# Estimates from a network trained on simulations for known or invented materials (not calculations)

When the Ag(110)/monolayer HfS$_{2}$ contact is calculated with ML-r²SCAN+rVV10 with HSE06 band edges (remark: this method failed a lab check), the n-type Schottky barrier height is 0.2 eV.
When the Pb(111)/monolayer antimonene contact is calculated with ML-r²SCAN+rVV10 with HSE06 band edges (remark: this method failed a lab check), the n-type Schottky barrier height is 0.6 eV.